* BaTaSc2O8 (space group P-3m1): ML-r2SCAN+U average interband dielectric loss factor ε″ over the 800–2500 nm band 1.6
* Ag2CoAlO4 (space group P-3m1): ML-r2SCAN+U vibrational free energy at 50 K 72.8 meV per atom